ML estimates (not calculations).

Calculations on Ca3Cu4NiBi4O24 (P-31c) with ML-r2SCAN yield a longitudinal acoustic velocity of 5.2 km s⁻¹.

Calculations on ScInS2 (R3m) with ML-r2SCAN yield a longitudinal acoustic velocity of 4.4 km s⁻¹.

With ML-r²SCAN+rVV10, we obtain for In2Te2S (Cc) a longitudinal acoustic velocity of 2.8 km s⁻¹.

With ML-r2SCAN, we obtain for CaLa12Ni2AgIr4 (P3m1) a longitudinal acoustic velocity of 2.7 km s⁻¹.